# Properties predicted by machine learning for possibly hypothetical materials

film of trigonal CaZn2P2(10-11) on tetragonal ZnGeAs2(110) by ML-r2SCAN+rVV10 with HSE06 band edges => VBO (film relative to the substrate) 0.1 eV
Ca-Au-Bi compound Ca4Au2Bi5 (space group P2/m, No. 10), (110) face by ML-RPBE => E_ads of CO (RPBE) -0.3 eV
Yb-Eu-Al compound YbEu2Al10 (space group Cmcm, No. 63) by ML-r2SCAN => plasma energy 2.5 eV
Zr6Y5Ag (space group R3m) by ML-r2SCAN => predicted energy band gap 0.0 eV
amorphous Si42Hf41Al17 oxide by ML-r2SCAN (remark: a learned potential made the glass) => total dielectric constant (electronic + ionic) 9
CsEuAsSe3 (space group P21/c) by ML-r2SCAN+rVV10 (remark: without LO-TO splitting) => highest-frequency Γ mode without LO–TO splitting 258 1/cm
KZn2(BO3)Cl2 (space group R32), K vacancy, in the growth that favours it most by ML-r2SCAN with HSE06 band edges (remark: further charges may be stable) => defect formation energy at mid-gap 0.5 eV
Na0.5Ag0.5NbO3/KTa0.5Nb0.5O3 heterojunction on KTa0.5Nb0.5O3(001) by an ML model of a dielectric-dependent hybrid with spin–orbit coupling (remark: this method failed a lab check) => CBO (second layer relative to the first layer) 0.1 eV
1L BiOI in contact with Td-WTe2 by ML-r2SCAN+rVV10 => work of adhesion W_adh for rigid separation 0.2 J/m²
crystalline YZrC2 on amorphous Al2O3 with 7 O/nm² between them by ML-r2SCAN (remark: a learned potential made the glass) => work of adhesion Wad for rigid separation 1.9 J/m²
film of trigonal BaSb2O6(11-20) on tetragonal CuInSe2(110) by ML-r2SCAN+rVV10 with HSE06 band edges => VBO (film relative to the substrate) -3.2 eV
amorphous Si0.67As0.14S0.19 by an ML model of a learned potential => density ρ 3.2 g/cc